Read every value below as a machine-learned estimate of what the stated method would give, not as a calculation or measurement. Some random noise has been added.

Within ML-predicted r2SCAN+rVV10, the work of separation (relaxed separated slabs minus the joined interface, per unit area, with the impurity on its preferred side) for an overlayer of NiAl(110) on W5Si3-type Mo5Si3(101) with Cl impurities at 6.7e14 cm⁻² at the buried interface (remark: this method has passed no lab check, and failed one on pairs that react) comes to about 0.4 J/m2.
The predicted interfacial work of separation (both surfaces relaxed, impurity retained by the one that binds it more strongly) for an interface holding N at 1 monolayer coverage between Li(110) and wurtzite-type AlN(11-20) (remark: not checked against measurements), using ML-predicted r2SCAN, is 0.2 J/m².
Using ML-predicted r2SCAN, we find that the relaxed work of separation (cost per unit area of detaching the film, with the impurity on the more favourable face) for an overlayer of Zn(0001) on W-ended tungsten carbide-type WC(0001) with 5.9e14 Mg atoms per square centimetre at the buried interface (remark: not checked against measurements) is about 2.7 J/m².
Turning to the Ir(111)/KCl(001) (rock salt structure) interface with 0.73 ML of O (remark: this method failed a lab check: a work of adhesion's change between two substrates), the ML-predicted r2SCAN+rVV10 relaxed separation work (lower of the values for leaving the impurity on the film or on the substrate) amounts to 0.4 J/m².
For TiAl(101) bonded to TaB(111) (CrB structure) with 1.2e15 atoms/cm² of H in between (remark: this method has passed no lab check, and failed one on pairs that react), the film-substrate work of separation (including relaxation, with the impurity remaining on the surface where it is more stable) at the ML-predicted r2SCAN+rVV10 level of theory is about 2.4 J/m².
Entry for the Ag(001)/ZrN(001) (rock salt structure) boundary decorated with 5.7 atoms of C per square nanometre (remark: not checked against measurements): ML-predicted r2SCAN work of adhesion (energy per area to part the interface into relaxed surfaces, leaving the impurity where the energy is lower) = 1.4 J/m2.
The ML-predicted r2SCAN+rVV10 relaxed separation work (lower of the values for leaving the impurity on the film or on the substrate) for the Pb(001)/TaSi2(10-11) (C40 structure) stack with 7.2e14 atoms/cm² of Cl between the layers (remark: this method has passed no lab check, and failed one on pairs that react) is 0.5 J/m².
[ML-predicted r2SCAN] The film-substrate work of separation (including relaxation, with the impurity remaining on the surface where it is more stable) for the Cr(110)/B-ended ScB2(11-21) (aluminium diboride structure) stack with 7.2e14 atoms/cm² of N between the layers (remark: not checked against measurements) is 4.32 J/m².
Within ML-predicted r2SCAN+rVV10, the relaxed separation energy per unit area for the interface between Ni(111) and tetragonal zirconia-type ZrO2(001) containing Al at an areal density of 3.9 nm^-2 (remark: this method failed a lab check: a work of adhesion's change between two substrates) comes to about 1.5 J/m².
ML-predicted r2SCAN interfacial work of separation for Ta(110) on Ni2Si(100) (Co2Si structure) with H at a coverage of 0.20 ML where the two meet (remark: not checked against measurements): 3.3 J/m2.
Method: ML-predicted r2SCAN+rVV10; property: relaxed work of separation (impurity left on the energetically preferred surface); structure: a layer of Ni(001) on a substrate of Nb2O5(110) (B-type pentoxide structure) with an amount of H equivalent to 1/4 ML sandwiched between them (remark: this method failed a lab check: a work of adhesion's change between two substrates); value: 1.37 J/m2.
Based on ML-predicted r2SCAN+rVV10, the interfacial work of separation (both surfaces relaxed, impurity retained by the one that binds it more strongly) for the In(101)/rock salt-type VN(001) stack with a sheet density of 4.5e14 Al atoms per cm² between the layers (remark: this method has passed no lab check, and failed one on pairs that react) is estimated at 1.3 J/m².
Applied to RuAl(110) deposited over 11.0 atoms/nm² of F on rock salt-type NaCl(110) (remark: this method failed a lab check: a work of adhesion's change between two substrates), ML-predicted r2SCAN+rVV10 gives the work of adhesion (energy per area to part the interface into relaxed surfaces, leaving the impurity where the energy is lower) as 0.5 J/m².
Method: ML-predicted r2SCAN; property: work of separation; structure: HfN(001) (rock salt structure) covered first with B at an areal density of 12.5 nm^-2 and then with In(101) (remark: not checked against measurements); value: 1.5 J/m2.
ML-predicted r2SCAN+rVV10 predicts the relaxed work of separation for the In(101)-on-B-ended aluminium diboride-type TaB2(0001) interface carrying 4.0e14 atoms/cm² of Cl (remark: this method has passed no lab check, and failed one on pairs that react) to be 1.4 J/m2.
For an interface holding 1/2 ML of Al between Nb(110) and Ti-ended 211 MAX-type Ti2AlN(0001) (remark: this method has passed no lab check, and failed one on pairs that react), the ML-predicted r2SCAN+rVV10 work of separation (relaxed, with the impurity staying on whichever surface gives the lower energy) is 3.3 J/m2.
